Estimated by a model fitted to DFT

R-3m Y2C(10-14) on P4/mbm Mo3B2(110)
functional: surrogate r2SCAN+rVV10
work of separation (WoS): 3.25 J/m2

monoclinic Ni$_3$Sn$_4$ (100) on orthorhombic GeAsSe (001)
functional: surrogate r2SCAN+rVV10
remark: this method failed a lab check: work of separation
work of separation (WoS): 1.05 J/m2

Fm-3m Rb2Se(111) on Ibam SiSe2(100)
functional: surrogate r2SCAN+rVV10
work of separation (WoS): 0.18 J/m2

Fm-3m Au(110) on R-3m Ba2PCl(0001)
functional: surrogate r2SCAN+rVV10
remark: this method failed a lab check: work of separation
work of separation (WoS): 0.65 J/m2

tetragonal Hf$_2$Si (101) on C15 YRh$_2$ (100)
functional: surrogate r2SCAN+rVV10
work of separation (WoS): 4.1 J/m2

hexagonal Hf$_5$Si$_3$ (10$\bar{1}$0) on trigonal Co$_2$AlSi$_2$ (11$\bar{2}$0)
functional: surrogate r2SCAN+rVV10
work of separation (WoS): 3.77 J/m2

hexagonal TaSi$_2$ (10$\bar{1}$0) on tetragonal NbP (001)
functional: surrogate r2SCAN+rVV10
work of separation (WoS): 4.21 J/m2

orthorhombic Nb$_3$B$_4$ (001) on cubic CsBr (110)
functional: surrogate r2SCAN+rVV10
remark: this method failed a lab check: work of separation
work of separation (WoS): 0.56 J/m2

Pa-3 PtP2(110) on Pnma LaRhO3(100)
functional: surrogate r2SCAN+rVV10
work of separation (WoS): 2.5 J/m2

trigonal Ag$_2$F (01$\bar{1}$1) on monoclinic Nb$_6$C$_5$ (021)
functional: surrogate r2SCAN+rVV10
work of separation (WoS): 2.56 J/m2

columbite CaNb$_2$O$_6$ (100) on rhombohedral NiTiO$_3$ (0001)
functional: surrogate r2SCAN+rVV10
work of separation (WoS): 1.63 J/m2

P-3m1 Ta2C(10-10) on P-62m TaN(10-10)
functional: surrogate r2SCAN+rVV10
work of separation (WoS): 5.61 J/m2

Fm-3m SnTe(111) on P21 Te2O5(100)
functional: surrogate r2SCAN+rVV10
work of separation (WoS): 1.48 J/m2

hexagonal Zr$_5$Al$_3$C (10$\bar{1}$0) on palmierite-type Ba$_3$V$_2$O$_8$ (01$\bar{1}$2)
functional: surrogate r2SCAN+rVV10
remark: this method failed a lab check: work of separation
work of separation (WoS): 0.96 J/m2

monoclinic Nb$_2$Se$_3$ (10$\bar{1}$) on orthorhombic CoB (110)
functional: surrogate r2SCAN+rVV10
work of separation (WoS): 1.59 J/m2

trigonal Co$_2$AlSi$_2$ (0001) on zinc-blende BeTe (111)A
functional: surrogate r2SCAN+rVV10
remark: this method failed a lab check: work of separation
work of separation (WoS): 1.16 J/m2